Surrogate-model predictions

WB2(0001) (P63/mmc) covered by Zr5Al3C(0001) (P63/mcm) was studied in surrogate r2SCAN+rVV10, where its separation work equals 4.8 J/m².

RbI(100) (Fm-3m) covered by RbCl(100) (Fm-3m) was studied in surrogate r2SCAN+rVV10, where its separation work equals 0.17 J/m².

P63/mmc Ti(10-11) on Im-3m Li(110) was studied in surrogate r2SCAN+rVV10, where its separation work equals 1.91 J/m².

Within surrogate r2SCAN+rVV10, Fm-3m Pb(100) on P-3m1 Li2CeP2(0001) (remark: this method failed a lab check: work of separation) is found to have a separation work of 0.56 J/m².

P42/mnm FeF2(110) on F-43m SiC(110) was studied in surrogate r2SCAN+rVV10, where its separation work equals 2.89 J/m².

Zr(0001) on a V2C(110) substrate was studied in surrogate r2SCAN+rVV10 (remark: this method has passed no lab check, and failed one on pairs that react), where its ideal work of separation (W_sep) equals 4.31 J/m².

Within surrogate r2SCAN+rVV10, Cu(111) (Fm-3m) covered by Ac(110) (Fm-3m) is found to have a separation work of 2.19 J/m².

Within surrogate r2SCAN+rVV10, Ba2BiSbO6(11-20) (R-3) covered by NiSi(001) (Pnma) (remark: this method failed a lab check: work of separation) is found to have a separation work of 2.25 J/m².

CuAu(101) on Li2CO3(001) (zabuyelite structure) was studied in surrogate r2SCAN+rVV10 (remark: this method failed a lab check: a work of adhesion's change between two substrates), where its ideal work of separation (W_sep) equals 0.49 J/m².

Within surrogate r2SCAN+rVV10, Pm-3m VTc(110) on P-421c Pd4S(001) is found to have a separation work of 4.57 J/m².

Within surrogate r2SCAN+rVV10, CoAl(100) (Pm-3m) covered by PtTe2(0001) (P-3m1) is found to have a separation work of 2.62 J/m².

Within surrogate r2SCAN+rVV10, Cs2PbCl6(100) (Fm-3m) covered by Zr(10-10) (P63/mmc) (remark: this method failed a lab check: work of separation) is found to have a separation work of 1.62 J/m².

C2/m Ta2Te3(20-1) on Fm-3m HfO2(110) was studied in surrogate r2SCAN+rVV10 (remark: this method failed a lab check: work of separation), where its separation work equals 0.4 J/m².

Within surrogate r2SCAN+rVV10, Cs2SnCl6(100) (Fm-3m) covered by Ba2ZnSb2(010) (Ibam) is found to have a separation work of 0.26 J/m².

Nb(110) (Im-3m) covered by YbSi2(11-20) (P6/mmm) was studied in surrogate r2SCAN+rVV10, where its separation work equals 3.07 J/m².

Within surrogate r2SCAN+rVV10, ScAl3C3(0001) (P63/mmc) covered by NbAs(001) (I41md) (remark: this method failed a lab check: work of separation) is found to have a separation work of 2.48 J/m².

Within surrogate r2SCAN+rVV10, P21/m Ir4Si5(10-1) on P21/m MoTe2(001) is found to have a separation work of 1.15 J/m².

LaBO3(011) (Pnma) covered by BaCu2O2(100) (I41/amd) was studied in surrogate r2SCAN+rVV10, where its separation work equals 1.38 J/m².

Within surrogate r2SCAN+rVV10, InGaN2(010) (Pmc21) [wurtzite (10-10)] covered by BiO2(100) (C2/c) is found to have a separation work of 1.28 J/m².

ScAl3(111) (Pm-3m) covered by La(0001) (P63/mmc) was studied in surrogate r2SCAN+rVV10, where its separation work equals 2.08 J/m².

Within surrogate r2SCAN+rVV10, Pm-3m HoTl(110) on P42/mnm ZnF2(110) (remark: this method failed a lab check: work of separation) is found to have a separation work of 1.71 J/m².

Within surrogate r2SCAN+rVV10, ZrO2(001) (P42/nmc) covered by KZnF3(100) (Pm-3m) is found to have a separation work of 1.27 J/m².

CuAlO2(01-12) (R-3m) covered by InN(11-20) (P63mc) was studied in surrogate r2SCAN+rVV10, where its separation work equals 1.29 J/m².

Pnma Pt2Ge3(100) on I4/mmm In(101) was studied in surrogate r2SCAN+rVV10, where its separation work equals 2.22 J/m².